Surrogate-model predictions

We ran ML-estimated r²SCAN+rVV10 on a film of Ir(100) (Fm-3m) on KTbS2(0001) (R-3m) (remark: this method failed a lab check: work of separation) and found that its work per unit area to separate the interface into two free surfaces is 0.56 J/m2. When a film of Nb2AlC(0001) (P63/mmc) on YB12(111) (Fm-3m) is calculated with ML-estimated r²SCAN+rVV10, the work per unit area to separate the interface into two free surfaces is 8.29 J/m2. We ran ML-estimated r²SCAN+rVV10 on a film of Bi2Al4O9(001) (Pbam) on BiI3(01-12) (R-3) and found that its work per unit area to separate the interface into two free surfaces is 0.56 J/m2. We ran ML-estimated r²SCAN+rVV10 on a film of Nb(110) (Im-3m) on YIr2(110) (Fd-3m) and found that its work per unit area to separate the interface into two free surfaces is 4.75 J/m2. When a film of Pd(100) (Fm-3m) on FeSn(10-10) (P6/mmm) is calculated with ML-estimated r²SCAN+rVV10, the work per unit area to separate the interface into two free surfaces is 3.54 J/m2. We ran ML-estimated r²SCAN+rVV10 on a film of V2Se9(110) (C2/c) on LiCl(100) (Fm-3m) and found that its work per unit area to separate the interface into two free surfaces is 0.22 J/m2. When a film of ZnPdF6(0001) (R-3) on As2O5(101) (P212121) is calculated with ML-estimated r²SCAN+rVV10, the work per unit area to separate the interface into two free surfaces is 0.46 J/m2. We ran ML-estimated r²SCAN+rVV10 on a film of Co2MnGe(110) (Fm-3m) on FeNi(100) (P4/mmm) and found that its work per unit area to separate the interface into two free surfaces is 4.43 J/m2. When a film of TbHg(111) (Pm-3m) on CuInTe2(001) (I-42d) is calculated with ML-estimated r²SCAN+rVV10 (remark: this method failed a lab check: work of separation), the work per unit area to separate the interface into two free surfaces is 2.32 J/m2. When a film of MoP2(010) (Cmc21) on W2C(111) (Pbcn) is calculated with ML-estimated r²SCAN+rVV10, the work per unit area to separate the interface into two free surfaces is 3.45 J/m2. When I4/m Ta4N5(100) on P63mc CdS(0001)A is calculated with ML-estimated r²SCAN+rVV10 (remark: this method failed a lab check: work of separation), the work per unit area to separate the interface into two free surfaces is 1.95 J/m2. When a film of TiSi2(010) (Fddd) on Ag2BaGeS4(110) (I-42m) is calculated with ML-estimated r²SCAN+rVV10 (remark: this method failed a lab check: work of separation), the work per unit area to separate the interface into two free surfaces is 1.33 J/m2. When a film of Zr(10-11) (P63/mmc) on MoSe2(0001) (P63/mmc) is calculated with ML-estimated r²SCAN+rVV10 (remark: this method failed a lab check: work of separation), the work per unit area to separate the interface into two free surfaces is 2.1 J/m2. When P-3m1 ZrTe2(0001) on Pmmn Cu3Sn(100) is calculated with ML-estimated r²SCAN+rVV10, the work per unit area to separate the interface into two free surfaces is 0.57 J/m2. We ran ML-estimated r²SCAN+rVV10 on KCl(110) with a Ca(111) overlayer (remark: this method failed a lab check: a work of adhesion's change between two substrates) and found that its reversible work per unit area to separate the interface into two free surfaces is 0.47 J/m2. We ran ML-estimated r²SCAN+rVV10 on a film of W2B(001) (I4/mcm) on VRh3(100) (Pm-3m) and found that its work per unit area to separate the interface into two free surfaces is 6.92 J/m2.